Task: estimate the ML-r²SCAN+rVV10 result for tetragonal Cu5Si4 (I-42m).
Answer: cohesive energy per atom 4.33 eV/atom

Q: What does ML-r2SCAN meta-GGA give for orthorhombic Cd3TaN3 (Cmcm)?
A: The cohesive energy per atom is 3.91 eV/atom.

Q: What does ML-r2SCAN meta-GGA give for orthorhombic Ca2HfO3 (Immm)?
A: The cohesive energy per atom is 6.17 eV/atom.

Task: estimate the ML-r2SCAN meta-GGA result for orthorhombic Sc5Rh6Cu (Immm).
Answer: cohesive energy per atom 5.63 eV/atom

Q: What does ML-r2SCAN meta-GGA give for rhombohedral Na5Sn2 (R-3m)?
A: The cohesive energy per atom is 1.94 eV/atom.

Q: What does ML-r2SCAN meta-GGA give for tetragonal BaZrN2 (I-42d)?
A: The cohesive energy per atom is 5.78 eV/atom.

Q: What does ML-r2SCAN meta-GGA give for monoclinic Cu2Hf2O5 (C2/m)?
A: The cohesive energy per atom is 6.42 eV/atom.

Q: What does ML-r2SCAN meta-GGA give for monoclinic ZnSF (C2)?
A: The cohesive energy per atom is 3.24 eV/atom.

Q: What does ML-r2SCAN meta-GGA give for tetragonal CoSc4Ir12Ag2Sn2 (P4/mmm)?
A: The cohesive energy per atom is 6.07 eV/atom.

Q: What does ML-r2SCAN meta-GGA give for MgReI6 (Pmc21)?
A: The cohesive energy per atom is 2.58 eV/atom.

Task: estimate the ML-r2SCAN meta-GGA result for rhombohedral Sr3YbInO6 (R-3c).
Answer: cohesive energy per atom 5.36 eV/atom

Q: What does ML-r2SCAN meta-GGA give for monoclinic Nb2Al4Co2PRu3 (C2/m)?
A: The cohesive energy per atom is 5.53 eV/atom.

Q: What does ML-r²SCAN+rVV10 give for triclinic C4H8N2O2S (P-1)?
A: The cohesive energy per atom is 4.34 eV/atom.

Task: estimate the ML-r2SCAN meta-GGA result for La5InAl4 (P4/mmm).
Answer: cohesive energy per atom 4.09 eV/atom

Q: What does ML-r²SCAN+rVV10 give for monoclinic H8Pb8Br7ClO8 (C2/m)?
A: The cohesive energy per atom is 3.52 eV/atom.

Q: What does ML-r²SCAN+rVV10 give for In2GeIr2PdS9 (Pna21)?
A: The cohesive energy per atom is 4.28 eV/atom.

Q: What does ML-r²SCAN+rVV10 give for orthorhombic Ta7NiW4 (Immm)?
A: The cohesive energy per atom is 7.95 eV/atom.

Task: estimate the ML-r2SCAN meta-GGA result for Be3Nb2N4 (P-6m2).
Answer: cohesive energy per atom 6.04 eV/atom

Task: estimate the ML-r2SCAN meta-GGA result for monoclinic RhGa3 (C2/m).
Answer: cohesive energy per atom 3.89 eV/atom

Q: What does ML-r2SCAN meta-GGA give for orthorhombic Ba4ThTiSe4S4 (Cmmm)?
A: The cohesive energy per atom is 5.10 eV/atom.

Q: What does ML-r2SCAN meta-GGA give for Sr8Rh3Pt2 (Cmmm)?
A: The cohesive energy per atom is 3.61 eV/atom.

Q: What does ML-r²SCAN+rVV10 give for monoclinic Cs6Li2PdRh2Br16 (P21/c)?
A: The cohesive energy per atom is 3.14 eV/atom.

Q: What does ML-r2SCAN meta-GGA give for Hf2Ti4W7 (R-3m)?
A: The cohesive energy per atom is 6.77 eV/atom.

Q: What does ML-r²SCAN+rVV10 give for trigonal Zn3CdFe3SnO8 (P3m1)?
A: The cohesive energy per atom is 4.34 eV/atom.